Machine-learning estimates for materials that may not exist (not simulated directly):

[ML-HSE06 with spin–orbit coupling] Si0.21875Ge0.78125/Si on Ge(110) (remark: this method failed a lab check): valence-band edge of the first layer above that of the second layer = 0.43 eV
[ML-r2SCAN] Ag3SnTe4 (I-42m), (001) surface: ΔE_ads(OOH) at the r²SCAN level = 4.21 eV
[ML-r2SCAN+rVV10] MgAg(100)/Pb3O4(100) (remark: this method failed a lab check): ideal work of separation = 2.63 J m⁻²
[an ML model of the study of adsorption in HSE06+D4 (starting from r2SCAN's structures)] HoAl2SiC (Cmcm), (101) surface: OH adsorption energy (HSE06+D4) = -1.91 eV
[ML-r2SCAN] monoclinic Ba5Si6O18 (C2/m, no. 12): compression modulus = 67 GPa
[ML-PBEsol] cubic Co2ZrIn (Fm-3m, no. 225): estimated band-gap energy = 0.00 eV
[an ML model of a dielectric-dependent hybrid with spin–orbit coupling] β-AlGaO3/β-AlIn0.5Ga0.5O3 heterojunction, pseudomorphic on β-AlIn0.25Ga0.75O3(−201) (remark: this method failed a lab check): valence-band edge of the first layer above that of the second layer = -0.45 eV
[an ML model of the study of a defect (r2SCAN, against HSE06's band edges)] rhombohedral NiSnO3 (nickel stannate) (R3c, no. 161), interstitial B (B_i) (remark: further charges may be stable): defect formation enthalpy at mid-gap E_F under the growth conditions most favourable to the defect = 0.02 eV
[ML-r2SCAN+rVV10] amorphous Ge17P63Te20 (remark: a learned potential made the glass): modulus of elasticity in tension = 31.7 GPa
[ML-r2SCAN] TiNbAl2 (I4/mmm), (001) surface: surface energy = 2.23 J m⁻²
[ML-r2SCAN] tetragonal Ru6Si (I-4m2, no. 119): plasma frequency ω_p = 3.95 eV
[ML-r2SCAN+rVV10] CuCN2H3 bilayer (remark: this method failed a lab check): W_sep = 0.352 J m⁻²